According to ML-DFT-r2SCAN, Cd$_{6}$Ge$_{2}$B (P-62m, hexagonal) has a color coordinate L* of 86.0.

At the ML-DFT-r2SCAN level, SrAg2TiIn (Imm2) shows a color coordinate L* of 78.8.

According to ML-DFT-r2SCAN, Sc$_{4}$BeCu$_{2}$Te (R-3m, rhombohedral) has a color coordinate L* of 70.9.

According to ML-DFT-r2SCAN, SrIn2Al2 (I4/mmm) has a color coordinate L* of 82.3.

At the ML-DFT-r2SCAN level, SrTcPtAl$_{5}$ (Imm2, orthorhombic) shows a color coordinate L* of 76.1.

At the ML-DFT-r2SCAN level, Hf$_{2}$Ni$_{9}$As (P4/mmm, tetragonal) shows a color coordinate L* of 80.8.

According to ML-DFT-r2SCAN, Sr$_{4}$Ti$_{4}$AlGa$_{7}$Fe$_{4}$ (P4/mmm, tetragonal) has a color coordinate L* of 76.7.

According to ML-DFT-r2SCAN, Ti2Ru3Sn (P4/mmm) has a color coordinate L* of 79.7.